Estimates for ideal, clean interfaces

Cr(110) [Im-3m] grown on BaBr2(001) [Pnma] / surrogate r²SCAN+rVV10 (remark: this method failed a lab check: work of separation) / work of separation 0.76 J/m²